Surrogate-model predictions

## InGaZnO₄ (indium gallium zinc oxide) in #10, Sn dopant on an In site neighboring a Mg dopant on an In site, ordered arrangement of the alloy atoms
ML-estimated hybrid DFT (HSE06) results
binding energy Eb (> 0 is attractive) for Mg_In (q = 0) + Sn_In (q = +1) → (Mg_In–Sn_In) (q = +1): 0.03 eV

## hexagonal boron nitride, Y dopant on a B site neighboring a Be dopant on a B site
estimated hybrid DFT (HSE06) results
binding energy Eb (> 0 is attractive) for Fermi energy at the valence band edge: 1.46 eV

## C-type scandium(III) oxide, Cl dopant on an O site neighboring a Br dopant on an O site
ML-hybrid DFT (HSE06) results
binding energy Eb (> 0 is attractive) for neutral defects: 0.86 eV

## tetragonal SrTiO3 in I4/mcm, La on Sr's site next to interstitial Cl
estimated hybrid DFT (HSE06) results
binding energy Eb (> 0 is attractive) for neutral defects: 0.81 eV

## diamond cubic elemental silicon in #227, interstitial Mn neighboring interstitial Fe
surrogate hybrid DFT (HSE06) results
binding energy Eb (> 0 is attractive) for Feᵢ (q = +1) + Mnᵢ (q = +1) → (Feᵢ–Mnᵢ) (q = +2): 0.24 eV

## A-lanthanum(III) oxide, interstitial Ni neighboring a Li dopant on a La site
ML-estimated hybrid DFT (HSE06) results
binding energy Eb (> 0 is attractive) for Li_La (q = -2) + Niᵢ (q = 0) → (Li_La–Niᵢ) (q = -2): 0.93 eV

## 4H-SiC in P63mc, S on C's site next to interstitial K
surrogate hybrid DFT (HSE06) results
binding energy Eb (> 0 is attractive) for Fermi energy at mid-gap: -0.93 eV

## wurtzite zinc(II) oxide in #186, S dopant on an O site neighboring a N dopant on an O site
ML-hybrid DFT (HSE06) results
binding energy Eb (> 0 is attractive) for neutral defects: 0.19 eV

## molybdenite (molybdenum(IV) sulfide) in #194, Ge dopant on a Mo site neighboring a Ge dopant on a Mo site
estimated hybrid DFT (HSE06) results
binding energy Eb (> 0 is attractive) for neutral defects: 0.01 eV

## hexagonal gallium(III) nitride, Sr dopant on a Ga site neighboring a Cd dopant on a Ga site
ML-hybrid DFT (HSE06) results
binding energy Eb (> 0 is attractive) for Cd_Ga (q = -1) + Sr_Ga (q = -1) → (Cd_Ga–Sr_Ga) (q = -2): -0.48 eV

## monoclinic HfO2 in P21/c, B on Hf's site next to interstitial Na
ML-predicted hybrid DFT (HSE06) results
binding energy Eb (> 0 is attractive) for Fermi energy at the conduction band edge: 1.83 eV

## quartz (silicon dioxide) in #154, P dopant on a Si site neighboring a P dopant on an O site
ML-estimated hybrid DFT (HSE06) results
binding energy Eb (> 0 is attractive) for P_O (q = -1) + P_Si (q = +1) → (P_O–P_Si) (q = 0): 2.56 eV